A fitted model's guesses for known or invented materials (not simulated directly)

formula	space group	case	theory	remark	result
CdSeO4	Cmcm	at 300 K	ML-r2SCAN	-	isotopically pure lattice thermal conductivity 2.44 W/(m K)
PbCaCdO4	P21	-	ML-r2SCAN	-	mean electron effective mass 0.30 m_e
non-crystalline Ge39S35Te26	-	-	ML-r²SCAN with HSE06's shift	a learned potential made the glass; this method failed a lab check	estimated Tauc gap 0.87 eV
Li2SnGeS4	I-42m	(100)-oriented surface, from the bulk band edges	ML-HSE06	-	ionization energy 6.41 eV
RuIr2Cu	P4/mmm	(110)-oriented surface	ML-r2SCAN	-	surface energy 2.46 J/m2
RbZnVS4	I4/mcm	-	ML-r²SCAN+rVV10	-	mean electron effective mass 1.86 m_e
LaVO3	Imma	-	ML-r²SCAN+U	-	hole mass 6.4 m_e
Y4AlSe2	I4/mmm	(114)-oriented surface	ML-r2SCAN	-	work function 3.14 eV